# Machine-learning estimates for materials that may not exist

Calculations on As5 Ba1 Ni2 (space group Immm, no. 71) with ML-r2SCAN meta-GGA yield a transverse sound speed of 2.29 km/s.